Surrogate-model predictions

crystal	method	remark	work of separation W_sep [J m-2]
foordite SnNb₂O₆(100)/orthorhombic LaRhO₃(110)	ML-r2SCAN+rVV10	-	1.55
orthorhombic Al₄CO₄(110)/orthorhombic GeF₂(101)	ML-r2SCAN+rVV10	-	1.23
Rh(111)/NiSi₂(110) interface	ML-r2SCAN+rVV10	this method has passed no lab check, and failed one on pairs that react	4.55
Pm-3m VRh3(100) on Pmc21 AlGaN2(100) [wurtzite (11-20)]	ML-r2SCAN+rVV10	this method failed a lab check: work of separation	3.96
cubic BaO(100)/tetragonal CaHI(001)	ML-r2SCAN+rVV10	-	0.26
ζ-Fe2N-type W₂C(010)/fluorite-type DyH₂(110)	ML-r2SCAN+rVV10	-	3.03
hexagonal Nb₃S₄(101̄0)/hexagonal GaN(101̄0)	ML-r2SCAN+rVV10	this method failed a lab check: work of separation	1.37
α-Al(111)/orthorhombic Hf₃AlN(001)	ML-r2SCAN+rVV10	-	2.59
tetragonal ZrS(001)/cubic Yb(100)	ML-r2SCAN+rVV10	-	1.09
CaF2-type NiSi₂(111)/α-Bi₂Ti₄O₁₁(201̄)	ML-r2SCAN+rVV10	this method failed a lab check: work of separation	0.97
Fd-3m ScNi2(110) on I4/mmm ZrAl3(001)	ML-r2SCAN+rVV10	-	4.06
P-6c2 BaTiSi3O9(0001) on P63/mmc MoS2(0001)	ML-r2SCAN+rVV10	-	0.34
Pt₃Sn(111)/MoB₂(011̄2) interface	ML-r2SCAN+rVV10	this method has passed no lab check, and failed one on pairs that react	3.44
rhombohedral TlErS₂(0001)/cubic Ge(100)	ML-r2SCAN+rVV10	-	0.42
bct In(101)/cubic LiI(100)	ML-r2SCAN+rVV10	this method failed a lab check: work of separation	0.3
tetragonal Sn(100)/cubic SrTl(111)	ML-r2SCAN+rVV10	-	1.29
Al(111)/LaScO₃(010) interface	ML-r2SCAN+rVV10	this method failed a lab check: a work of adhesion's change between two substrates	1.36
tetragonal TiAl₃(001)/rhombohedral CuRhO₂(011̄2)	ML-r2SCAN+rVV10	this method failed a lab check: work of separation	3.39
face-centered cubic Pt(100)/rhombohedral YI₃(0001)	ML-r2SCAN+rVV10	this method failed a lab check: work of separation	0.6
Fm-3m Rh2P(111) on I4/mmm In(001)	ML-r2SCAN+rVV10	-	2.18
orthorhombic Hf₃AlN(001)/α-Al(111)	ML-r2SCAN+rVV10	-	2.65
hexagonal K₃Sb(101̄0)/monoclinic SrBi₂O₄(100)	ML-r2SCAN+rVV10	-	0.2
orthorhombic Ru₄Si₃(010)/orthorhombic SnWO₄(010)	ML-r2SCAN+rVV10	this method failed a lab check: work of separation	1.03
cubic Ta₃Al₂C(100)/body-centered cubic Mo(110)	ML-r2SCAN+rVV10	-	4.72